These calculated values have been blurred a little, so none is exact

Task: estimate the approximate hybrid DFT (HSE06) result for interstitial O next to interstitial O in α-Al2O3 in R-3c (remark: O_i–O_i(-4) may not be converged).
Answer: (-2/-4) charge transition level above the VBM 4.19 eV

Q: What does approximate hybrid DFT (HSE06) give for a pair made of a Cu interstitial defect and Ba on the Hf site in monoclinic HfO₂ in P2₁/c, No. 14 (remark: the host may rearrange around Ba_Hf(0))?
A: The binding energy Eb (neutral pair from neutral constituents, isolated defects minus complex) is 5.53 eV.